Surrogate-model predictions

Q: What does estimated r2SCAN+rVV10 give for YSi$_{2}$(10-11) [P6/mmm] grown on NiGe(001) [Pnma]?
A: The work per unit area to separate the interface into two free surfaces is 2.06 J m-2.